Estimates for ideal, clean interfaces

Fm-3m ZrC(100) on P42/mnm ZnSb2O6(100) by estimated r²SCAN+rVV10 (remark: this method failed a lab check: work of separation) => work of separation 2.15 J/m²